Values estimated by a neural network for known or invented materials.

At the ML-r2SCAN+rVV10 with HSE06 band edges level, Li (110) in contact with ZnGa2O4 (001) shows an electron barrier of 0.05 eV.